Estimated by a model fitted to DFT

θ-Al2O3 [C2/m], nearest-neighbour configuration of the Zn-on-Al substitution and a vacancy on the Al sublattice / ML-estimated HSE06 (remark: shallow levels aren't counted) / +1/0 level relative to the VBM 0.67 eV
Hf0.5Zr0.5O2 in hafnia's polar orthorhombic form, with Hf and Zr in alternate (001) planes, complex of As at an O site and La in place of one Hf atom / ML-predicted HSE06 (remark: shallow levels aren't counted) / E(0/-2) − E_VBM 2.83 eV
alpha-quartz SiO2 [P3221], complex of a Cu interstitial and a F interstitial / surrogate HSE06 (remark: shallow levels aren't counted) / location of ε(0/-2) above the valence band edge 6.74 eV
4H-SiC [P63mc], interstitial C with the Ag_Si substitutional defect as its nearest neighbour / ML-HSE06 (remark: shallow levels aren't counted) / ε(-1/-2) − E_V 2.51 eV
monoclinic HfO2 [P21/c], Y on Hf's site next to interstitial N / ML-predicted HSE06 (remark: shallow levels aren't counted) / ε(-2/-4) − E_V 3.91 eV
monoclinic ZrO2, Sn replacing a Zr atom beside Ba replacing a Zr atom / ML-HSE06 (remark: shallow levels aren't counted) / -2/-4 ionization level above the VBM 4.59 eV
wurtzite BeO [P63mc], nearest-neighbor pair of titanium on the beryllium site and barium substituting for beryllium / ML-HSE06 (remark: shallow levels aren't counted) / ε(+2/+1) − E_V 4.11 eV
wurtzite AlN, substitutional Si on the N sublattice beside substitutional O on the N sublattice / ML-HSE06 (remark: shallow levels aren't counted) / position of the 0/-2 level above the VBM 5.38 eV
rutile SnO2, W_Sn-O_i pair / surrogate HSE06 (remark: shallow levels aren't counted) / ε(+2/0) above the valence band maximum 1.67 eV
β-Si3N4, N on Si's site next to Na on Si's site / estimated HSE06 (remark: shallow levels aren't counted) / ε(-4/-5) referenced to the valence band edge 4.65 eV
wurtzite GaN [P63mc], one Y atom in place of a host Ga atom as a nearest neighbour of a single F interstitial / surrogate HSE06 (remark: shallow levels aren't counted) / 0/-1 ionization level above the VBM 0.63 eV
h-BN [P63/mmc], titanium replacing a boron atom beside hafnium replacing a boron atom / estimated HSE06 (remark: shallow levels aren't counted) / 0/-1 level relative to the VBM 4.59 eV